Machine-learning estimates, not calculations

P63/mmc Na3Sb(0001) covered by P-3c1 Mg4Nb2O9(0001) was studied in ML-r2SCAN+rVV10, where its work of separation equals 1.38 J/m².
P4/nbm BaAl2Te4(100) covered by P4/mbm Ta3B2(110) was studied in ML-r2SCAN+rVV10 (remark: this method failed a lab check: work of separation), where its work of separation equals 1.91 J/m².
Pca21 CoAsS(100) covered by Fm-3m Li2O(111) was studied in ML-r2SCAN+rVV10, where its work of separation equals 0.42 J/m².
Within ML-r2SCAN+rVV10, I41/amd Mo2N(101) covered by C2/m Ni3Sn4(001) is found to have a work of separation of 3.54 J/m².
P63/mmc Zr(0001) covered by P4/mmm CoPt(101) was studied in ML-r2SCAN+rVV10, where its work of separation equals 4.88 J/m².
Within ML-r2SCAN+rVV10, R-3m NaScO2(0001) covered by P63/m Ba4Ta2O9(0001) is found to have a work of separation of 1.51 J/m².
Within ML-r2SCAN+rVV10, P6/mmm TaB2(0001) covered by P-6m2 MoP(10-10) is found to have a work of separation of 4.35 J/m².
I4/mcm Co2B(211) on P4/mbm RbAlF4(001) was studied in ML-r2SCAN+rVV10 (remark: this method failed a lab check: work of separation), where its work of separation equals 0.22 J/m².
Im-3m Fe(110) covered by P63/m Nb3Te4(10-10) was studied in ML-r2SCAN+rVV10, where its work of separation equals 1.9 J/m².
Within ML-r2SCAN+rVV10, Pm-3m Sc3InN(110) covered by Fd-3m MgCu2(111) is found to have a work of separation of 2.49 J/m².
I-42d SiO2(101) covered by Fm-3m CeO2(111) was studied in ML-r2SCAN+rVV10, where its work of separation equals 2.16 J/m².
C2/m GaTe(20-1) covered by Pnma TiB(001) was studied in ML-r2SCAN+rVV10 (remark: this method failed a lab check: work of separation), where its work of separation equals 0.95 J/m².
Within ML-r2SCAN+rVV10, W(110) on YAlO3(100) (orthorhombic perovskite structure) (remark: this method failed a lab check: a work of adhesion's change between two substrates) is found to have a work of separation of 1.85 J/m².
Within ML-r2SCAN+rVV10, Ru(0001) on Mo2B(101) (CuAl2 structure) (remark: this method has passed no lab check, and failed one on pairs that react) is found to have a work of separation of 5.1 J/m².
Within ML-r2SCAN+rVV10, Fd-3m MgRh2O4(110) covered by Cmcm CrB(010) (remark: this method failed a lab check: work of separation) is found to have a work of separation of 3.75 J/m².
I-4 ZnGa2S4(100) covered by Pbcn Rh2O3(010) was studied in ML-r2SCAN+rVV10, where its work of separation equals 1.23 J/m².